{"compound": "amorphous HfO₂-Sc₂O₃-Al₂O₃ (molar ratio 63:30.1:6.8)", "method": "ML-r2SCAN+rVV10", "remark": "a learned potential made the glass", "density ρ [g/cm³]": 6.69}
{"compound": "(0001) trigonal TaMoSbC surface", "space_group": "P3̄m1, trigonal", "method": "ML-RPBE", "RPBE-calculated adsorption energy E_ads for OH [eV]": 0.95}